A pair of Zn_Sr and Sr_Zn antisite defects in Sr₃MgZn₃GaO₄F₉ (I4/mcm) (charge: 0) was studied in ML-r2SCAN meta-GGA, where its formation energy of a pair of neighbouring anti-site defects equals 2.16 eV.
Within ML-r2SCAN+U, a pair of Fe_Pa and Pa_Fe antisite defects in Sr₃FePaO₇ (I4mm) (charge: 0) is found to have a formation energy of a pair of neighbouring anti-site defects of 1.41 eV.